{"compound": "Ge9H11Cl3F2O3", "space_group": "P-1", "method": "ML-r2SCAN+rVV10 shifted to the HSE06 gap", "photon energy hν at the 10 per micron onset of direct absorption [eV]": 4.1}
{"compound": "Na3In9As4P2Se6", "space_group": "P-4m2", "method": "ML-r2SCAN+rVV10 shifted to the HSE06 gap", "photon energy hν at the 10 per micron onset of direct absorption [eV]": 2.5}
{"compound": "CsScS2", "space_group": "R-3m", "method": "ML-r2SCAN+rVV10 shifted to the HSE06 gap", "photon energy hν at the 10 per micron onset of direct absorption [eV]": 3.5}
{"compound": "LuH13C12Cl2O8", "space_group": "Cm", "method": "ML-r2SCAN+rVV10 shifted to the HSE06 gap", "photon energy hν at the 10 per micron onset of direct absorption [eV]": 4.7}
{"compound": "C12H9F6N4P", "space_group": "R3", "method": "ML-r2SCAN+rVV10 shifted to the HSE06 gap", "photon energy hν at the 10 per micron onset of direct absorption [eV]": 4.9}
{"compound": "Li4Ca7AlAs4P3", "space_group": "P2_1", "method": "ML-r2SCAN shifted to the HSE06 gap + SOC", "photon energy hν at the 10 per micron onset of direct absorption [eV]": 2.7}
{"compound": "C30Li22Cl2CuN2O12", "space_group": "P-1", "method": "ML-r2SCAN+rVV10 shifted to the HSE06 gap", "photon energy hν at the 10 per micron onset of direct absorption [eV]": 3.7}
{"compound": "Na8La7BiS16", "space_group": "P2_12_12_1", "method": "ML-r2SCAN+rVV10 shifted to the HSE06 gap", "photon energy hν at the 10 per micron onset of direct absorption [eV]": 3.7}
{"compound": "NiMnCl4", "space_group": "P2/m", "method": "ML-r2SCAN+U+rVV10 shifted to the HSE06 gap", "photon energy hν at the 10 per micron onset of direct absorption [eV]": 4.9}
{"compound": "BiLiS2", "space_group": "P1", "method": "ML-r2SCAN+rVV10 shifted to the HSE06 gap", "photon energy hν at the 10 per micron onset of direct absorption [eV]": 2.5}
{"compound": "LiBe2AcF8", "space_group": "I-4m2", "method": "ML-r2SCAN shifted to the HSE06 gap", "photon energy hν at the 10 per micron onset of direct absorption [eV]": 10.4}
{"compound": "Be5NbH2Se5", "space_group": "I-4", "method": "ML-r2SCAN shifted to the HSE06 gap", "photon energy hν at the 10 per micron onset of direct absorption [eV]": 2.5}
{"compound": "Sr4PI5", "space_group": "C2/m", "method": "ML-r2SCAN+rVV10 shifted to the HSE06 gap", "photon energy hν at the 10 per micron onset of direct absorption [eV]": 3.5}
{"compound": "N2O4 (dinitrogen tetroxide)", "space_group": "P-1", "method": "ML-r2SCAN+rVV10 shifted to the HSE06 gap", "photon energy hν at the 10 per micron onset of direct absorption [eV]": 4.4}
{"compound": "P3H23C28N3O2", "space_group": "P1", "method": "ML-r2SCAN+rVV10 shifted to the HSE06 gap", "photon energy hν at the 10 per micron onset of direct absorption [eV]": 2.6}
{"compound": "LaFePd2O7", "space_group": "P-1", "method": "ML-r2SCAN+U shifted to the HSE06 gap", "photon energy hν at the 10 per micron onset of direct absorption [eV]": 2.5}
{"compound": "Li2NpO4", "space_group": "Pbam", "method": "ML-r2SCAN shifted to the HSE06 gap", "photon energy hν at the 10 per micron onset of direct absorption [eV]": 4.8}
{"compound": "C2H8NBr", "space_group": "P21/m", "method": "ML-r2SCAN+rVV10 shifted to the HSE06 gap", "photon energy hν at the 10 per micron onset of direct absorption [eV]": 6.8}
{"compound": "BaSrZnAsP", "space_group": "P2_1/m", "method": "ML-r2SCAN+rVV10 shifted to the HSE06 gap", "photon energy hν at the 10 per micron onset of direct absorption [eV]": 2.1}
{"compound": "Ca3BeCrS7", "space_group": "P6_3", "method": "ML-r2SCAN shifted to the HSE06 gap", "photon energy hν at the 10 per micron onset of direct absorption [eV]": 1.8}
{"compound": "Gd3MnO6", "space_group": "Cmc21", "method": "ML-r2SCAN+U shifted to the HSE06 gap", "photon energy hν at the 10 per micron onset of direct absorption [eV]": 3.5}
{"compound": "SbN4H8I", "space_group": "P4/nbm", "method": "ML-r2SCAN+rVV10 shifted to the HSE06 gap", "photon energy hν at the 10 per micron onset of direct absorption [eV]": 4.1}
{"compound": "Ca3P4O13", "space_group": "C2/c", "method": "ML-r2SCAN shifted to the HSE06 gap", "photon energy hν at the 10 per micron onset of direct absorption [eV]": 8.9}
{"compound": "MgNiIO6", "space_group": "C2", "method": "ML-r2SCAN shifted to the HSE06 gap", "photon energy hν at the 10 per micron onset of direct absorption [eV]": 2.8}
{"compound": "Ba2GdCu2CoO7", "space_group": "Pmmm", "method": "ML-r2SCAN+U shifted to the HSE06 gap", "photon energy hν at the 10 per micron onset of direct absorption [eV]": 2.6}
{"compound": "MnSnThO5", "space_group": "C2/c", "method": "ML-r2SCAN+U shifted to the HSE06 gap", "photon energy hν at the 10 per micron onset of direct absorption [eV]": 5.0}
{"compound": "RbPuSb2", "space_group": "R-3m", "method": "ML-r2SCAN+rVV10 shifted to the HSE06 gap", "photon energy hν at the 10 per micron onset of direct absorption [eV]": 1.2}
{"compound": "BaTl3P8N3F24", "space_group": "P2_1/c", "method": "ML-r2SCAN+rVV10 shifted to the HSE06 gap", "photon energy hν at the 10 per micron onset of direct absorption [eV]": 6.1}
{"compound": "Cs4InSbCl12", "space_group": "P4/mmm", "method": "ML-r2SCAN+rVV10 shifted to the HSE06 gap", "photon energy hν at the 10 per micron onset of direct absorption [eV]": 3.2}
{"compound": "ordered Mg0.5Hg0.5Cl", "space_group": "R-3m", "method": "ML-r2SCAN+rVV10 shifted to the HSE06 gap", "photon energy hν at the 10 per micron onset of direct absorption [eV]": 3.2}
{"compound": "Mg2MoSe4S2", "space_group": "P3m1", "method": "ML-r2SCAN+rVV10 shifted to the HSE06 gap", "photon energy hν at the 10 per micron onset of direct absorption [eV]": 1.9}
{"compound": "Sr3TaAs3O", "space_group": "Pnma", "method": "ML-r2SCAN+rVV10 shifted to the HSE06 gap", "photon energy hν at the 10 per micron onset of direct absorption [eV]": 2.3}